Machine-learning estimates, not calculations

We ran surrogate HSE06 on Lu on Hf's site next to Sn on Hf's site in baddeleyite-type HfO2 and found that its energy released by the reaction Lu_Hf(-1) + Sn_Hf(0) → Lu_Hf–Sn_Hf(-1) is 0.06 eV.

When the F_O-O_i complex in anatase TiO2 (space group I41/amd) is calculated with estimated HSE06 (remark: shallow levels aren't counted), the (+2/+1) level measured from the valence band maximum is 1.11 eV.

We ran surrogate HSE06 on the As-on-O substitution adjacent to Si on the Ga sublattice in β-Ga2O3 and found that its defect-pair binding energy for As_O(+5) + Si_Ga(+1) → As_O–Si_Ga(+6) is -1.36 eV.

When the C_O-O_i pair in alpha-quartz SiO2 (space group P3221) is calculated with surrogate HSE06 (remark: shallow levels aren't counted), the E(-2/-4) − E_VBM is 7.21 eV.